crystal, functional, remark, result
Zn₀.₁₈₇₅Cd₀.₈₁₂₅Te/Zn₀.₂₅Mg₀.₇₅Te heterostructure on Al₀.₂₅Ga₀.₇₅Sb(110), ML-HSE06 + SOC, this method failed a lab check, E_v(Zn₀.₁₈₇₅Cd₀.₈₁₂₅Te) - E_v(Zn₀.₂₅Mg₀.₇₅Te) 0.64 eV
AlAs0.9375Sb0.0625/In0.125Al0.8125Ga0.0625Sb on CdTe(110), ML-HSE06 + SOC, this method failed a lab check, E_v(AlAs₀.₉₃₇₅Sb₀.₀₆₂₅) - E_v(In₀.₁₂₅Al₀.₈₁₂₅Ga₀.₀₆₂₅Sb) -0.26 eV
GaP/In0.25Al0.75P on GaAs0.5625P0.4375(001), ML-HSE06 + SOC, this method failed a lab check, E_v(GaP) - E_v(In₀.₂₅Al₀.₇₅P) 0.51 eV
Si₀.₈₇₅Ge₀.₀₆₂₅Sn₀.₀₆₂₅/Si₀.₂₅Ge₀.₆₂₅Sn₀.₁₂₅ heterostructure on Si₀.₆₅₆₂₅Ge₀.₃₄₃₇₅(110), ML-HSE06 + SOC, this method failed a lab check, E_v(Si₀.₈₇₅Ge₀.₀₆₂₅Sn₀.₀₆₂₅) - E_v(Si₀.₂₅Ge₀.₆₂₅Sn₀.₁₂₅) -0.75 eV
Zn₀.₇₅Mg₀.₂₅S₀.₅Se₀.₅/Al₀.₂₅Ga₀.₇₅As₀.₆₂₅P₀.₃₇₅ heterostructure on GaAs(001), ML-HSE06 + SOC, this method failed a lab check, E_v(Zn₀.₇₅Mg₀.₂₅S₀.₅Se₀.₅) - E_v(Al₀.₂₅Ga₀.₇₅As₀.₆₂₅P₀.₃₇₅) -1.16 eV
In₀.₈₇₅Ga₀.₁₂₅As₀.₈₁₂₅P₀.₁₈₇₅/In₀.₆₈₇₅Al₀.₂₅Ga₀.₀₆₂₅As₀.₉₃₇₅P₀.₀₆₂₅ heterostructure on GaAs(001), ML-HSE06 + SOC, this method failed a lab check, E_v(In₀.₈₇₅Ga₀.₁₂₅As₀.₈₁₂₅P₀.₁₈₇₅) - E_v(In₀.₆₈₇₅Al₀.₂₅Ga₀.₀₆₂₅As₀.₉₃₇₅P₀.₀₆₂₅) 0.13 eV
In₀.₆₈₇₅Al₀.₃₁₂₅As₀.₂₅P₀.₇₅/In₀.₉₃₇₅Ga₀.₀₆₂₅As heterostructure on InP(001), ML-HSE06 + SOC, this method failed a lab check, E_v(In₀.₆₈₇₅Al₀.₃₁₂₅As₀.₂₅P₀.₇₅) - E_v(In₀.₉₃₇₅Ga₀.₀₆₂₅As) -0.54 eV
In0.875Ga0.125As/InAs0.6875P0.3125 on AlAs0.625Sb0.375(001), ML-HSE06 + SOC, this method failed a lab check, E_v(In₀.₈₇₅Ga₀.₁₂₅As) - E_v(InAs₀.₆₈₇₅P₀.₃₁₂₅) 0.13 eV
Al0.0625Ga0.9375As0.0625Sb0.9375/GaAs0.0625Sb0.9375 on ZnSe0.1875Te0.8125(001), ML-HSE06 + SOC, this method failed a lab check, E_v(Al₀.₀₆₂₅Ga₀.₉₃₇₅As₀.₀₆₂₅Sb₀.₉₃₇₅) - E_v(GaAs₀.₀₆₂₅Sb₀.₉₃₇₅) -0.04 eV
indium phosphide/Al₀.₃₁₂₅Ga₀.₆₈₇₅As₀.₉₃₇₅Sb₀.₀₆₂₅ heterostructure on GaSb(001), ML-HSE06 + SOC, this method failed a lab check, E_v(InP) - E_v(Al₀.₃₁₂₅Ga₀.₆₈₇₅As₀.₉₃₇₅Sb₀.₀₆₂₅) -0.47 eV
Al₀.₈₁₂₅Ga₀.₁₈₇₅As₀.₂₅Sb₀.₇₅/In₀.₈₁₂₅Al₀.₁₈₇₅As heterostructure on InAs(001), ML-HSE06 + SOC, this method failed a lab check, E_v(Al₀.₈₁₂₅Ga₀.₁₈₇₅As₀.₂₅Sb₀.₇₅) - E_v(In₀.₈₁₂₅Al₀.₁₈₇₅As) 0.24 eV
AlAs0.25P0.75/In0.125Ga0.875As0.625P0.375 on GaAs0.875P0.125(001), ML-HSE06 + SOC, this method failed a lab check, E_v(AlAs₀.₂₅P₀.₇₅) - E_v(In₀.₁₂₅Ga₀.₈₇₅As₀.₆₂₅P₀.₃₇₅) -0.71 eV
Ge/Al0.25Ga0.75As0.375P0.625 on In0.3125Al0.6875As(001), ML-HSE06 + SOC, this method failed a lab check, E_v(Ge) - E_v(Al₀.₂₅Ga₀.₇₅As₀.₃₇₅P₀.₆₂₅) 0.80 eV
GaAs0.1875Sb0.8125/InAs0.375P0.625 on GaAs(001), ML-HSE06 + SOC, this method failed a lab check, E_v(GaAs₀.₁₈₇₅Sb₀.₈₁₂₅) - E_v(InAs₀.₃₇₅P₀.₆₂₅) 0.97 eV
In0.6875Al0.3125As0.3125P0.6875/In0.1875Al0.8125As0.0625P0.9375 on GaAs(001), ML-HSE06 + SOC, this method failed a lab check, E_v(In₀.₆₈₇₅Al₀.₃₁₂₅As₀.₃₁₂₅P₀.₆₈₇₅) - E_v(In₀.₁₈₇₅Al₀.₈₁₂₅As₀.₀₆₂₅P₀.₉₃₇₅) 0.47 eV
aluminum phosphide/In₀.₃₁₂₅Ga₀.₆₈₇₅As₀.₇₅P₀.₂₅ heterostructure on GaAs(110), ML-HSE06 + SOC, this method failed a lab check, E_v(AlP) - E_v(In₀.₃₁₂₅Ga₀.₆₈₇₅As₀.₇₅P₀.₂₅) -0.95 eV
In0.4375Al0.5625As0.75Sb0.25/InP on In0.9375Ga0.0625P(001), ML-HSE06 + SOC, this method failed a lab check, E_v(In₀.₄₃₇₅Al₀.₅₆₂₅As₀.₇₅Sb₀.₂₅) - E_v(InP) 0.55 eV
gallium arsenide/ZnS₀.₂₅Se₀.₇₅ heterostructure on GaAs(001), ML-HSE06 + SOC, this method failed a lab check, E_v(GaAs) - E_v(ZnS₀.₂₅Se₀.₇₅) 0.98 eV
In0.4375Al0.5625As/Zn0.1875Mg0.8125Se on Zn0.625Cd0.375Se(001), ML-HSE06 + SOC, this method failed a lab check, E_v(In₀.₄₃₇₅Al₀.₅₆₂₅As) - E_v(Zn₀.₁₈₇₅Mg₀.₈₁₂₅Se) 1.43 eV
aluminum phosphide/Al₀.₁₈₇₅Ga₀.₈₁₂₅P heterostructure on GaAs(001), ML-HSE06 + SOC, this method failed a lab check, E_v(AlP) - E_v(Al₀.₁₈₇₅Ga₀.₈₁₂₅P) -0.50 eV
GaAs₀.₈₇₅Sb₀.₁₂₅/CdS₀.₆₂₅Se₀.₃₇₅ heterostructure on GaAs(001), ML-HSE06 + SOC, this method failed a lab check, E_v(GaAs₀.₈₇₅Sb₀.₁₂₅) - E_v(CdS₀.₆₂₅Se₀.₃₇₅) 1.20 eV
AlAs0.1875P0.8125/Hg0.125Mg0.875S on In0.875Al0.125P(001), ML-HSE06 + SOC, this method failed a lab check, E_v(AlAs₀.₁₈₇₅P₀.₈₁₂₅) - E_v(Hg₀.₁₂₅Mg₀.₈₇₅S) 1.35 eV
In₀.₁₂₅Ga₀.₈₇₅As/In₀.₃₇₅Al₀.₆₂₅As₀.₉₃₇₅P₀.₀₆₂₅ heterostructure on GaSb(001), ML-HSE06 + SOC, this method failed a lab check, E_v(In₀.₁₂₅Ga₀.₈₇₅As) - E_v(In₀.₃₇₅Al₀.₆₂₅As₀.₉₃₇₅P₀.₀₆₂₅) 0.41 eV
In₀.₅₆₂₅Ga₀.₄₃₇₅As/In₀.₅₆₂₅Al₀.₄₃₇₅As heterostructure on InAs(001), ML-HSE06 + SOC, this method failed a lab check, E_v(In₀.₅₆₂₅Ga₀.₄₃₇₅As) - E_v(In₀.₅₆₂₅Al₀.₄₃₇₅As) 0.24 eV